These calculated values have been blurred a little, so none is exact

approximate HSE06 run on ZrSiO4 (I41/amd), F migration by the vacancy mechanism, zircon-type, on O's site, paired with a vacancy of O, charge +1 (remark: At the highest saddle the closed shell isn't the lowest electronic state) finished: 3D migration barrier = 4.31 eV